Surrogate-model predictions for known or invented materials.

1. Nb impurity in Pt at T = 600 K: ML-r²SCAN intergranular segregation free energy -0.07 eV
2. Y-Ni-Sn compound YNiSn3 (I4mm), (100) facet: ML-r²SCAN work function Φ 4.10 eV